ML estimates for real and hypothetical materials:

mercury dichloride (I4̄2d, #122)
functional: ML-r2SCAN+rVV10 and r2SCAN
maximum longitudinal piezoelectric strain coefficient: 20.9 pC/N

strontium dichloride (P6̄2m, #189)
functional: ML-r2SCAN+rVV10 and r2SCAN
maximum longitudinal piezoelectric modulus e: 0.47 C m⁻²

MoGa₅ (P321, #150)
functional: ML-r2SCAN meta-GGA
elastic stiffness constant C13: 60 GPa

TlLaMo₂O₈ (P4/nnc, #126)
functional: ML-HSE06 hybrid DFT
predicted band gap including spin-orbit coupling: 4.55 eV

Mn5Rh4Pt (R-3m)
functional: ML-r2SCAN meta-GGA
Re εr at 633 nm wavelength: -2.8

Sc₄MnZn₄CuPt (I4̄2m, #121)
functional: ML-r2SCAN meta-GGA
density of states at the Fermi level: 0.665 per eV per atom

Cd₂Ti₆O₁₁N₂ (Cm, #8)
functional: ML-r2SCAN shifted to the HSE06 gap
Abbe value: 16.3

La₂ScMg₆ (P6/mmm, #191)
functional: ML-r2SCAN meta-GGA
V/N: 26.6 Å³/atom

CaCrSeO₆ (C2, #5)
functional: ML-r2SCAN meta-GGA
ΔE to next CB (same spin): 1.09 eV

CuSr₄Sn₂ (P4₂/mnm, #136)
functional: ML-r2SCAN meta-GGA
ħω_p (intraband, unscreened): 1.53 eV

film of TbAs (100) on LaTaO₄ (001)
functional: ML-r2SCAN+rVV10
interfacial dipole shift: 0.81 eV

K3Na2NpO6 (C2/m)
functional: ML-r2SCAN meta-GGA
V/N: 15.5 Å³/atom

half-Heusler DyNiBi, Bi-site C (C_Bi)
functional: ML-HSE06 hybrid DFT
remark: further charges may be stable; 4f levels left out
(0/-) charge transition level below the CBM: 0.25 eV

(130)-oriented KTeOF₃ surface (P4₂/n, #86)
functional: ML-r2SCAN meta-GGA
energy of occupied surface states above the valence band maximum: 0.160 eV

Sr₇Sb₈S₁₉ (C2/c, #15)
functional: ML-r2SCAN+rVV10
cohesive energy with SOC: 3.95 eV atom⁻¹

SiH₂At₂ (C2/m, #12)
functional: ML-r2SCAN shifted to the HSE06 gap + spin-orbit coupling
lowest photon energy with direct absorption coefficient α_dir ≥ 1 μm⁻¹: 2.02 eV